Calculated results with some random noise added

Crystal & Symmetry & System & Method & Remark & E_bind for Ga_Si (q = +1) + N_O (q = +1) + h⁺ → (Ga_Si-N_O) (q = +3) (positive = bound) [eV] \\
\hline
alpha-quartz SiO2 & P3221 & Ga on Si's site next to N on O's site & approximate HSE06 & the host may rearrange around Ga_Si–N_O(+3); Ga_Si–N_O(+3) may not be converged & 4.44 \\